Machine-learning estimates, not calculations

| crystal | system | theory | migration enthalpy [eV] |
|---|---|---|---|
| rutile GeO2 | Nb interstitial [+1] | ML-estimated r2SCAN | 1.71 |